Within ML-RPBE, Ga₂Zn₃ (211) [P4/mbm, #127] is found to have a N adsorption energy (RPBE) of 0.67 eV.

Al₅Ir₅La₂ (011) [Pmmm, #47] was studied in an ML model of the study of adsorption in HSE06+D4 (starting from r2SCAN's structures), where its ΔE_ads of F (HSE06-D4) equals -2.25 eV.